| compound | symmetry | theory | predicted band-gap energy (incl. SOC) [eV] |
|---|---|---|---|
| triclinic RbLiGeO₃ | #2 | ML-HSE06 | 5.41 |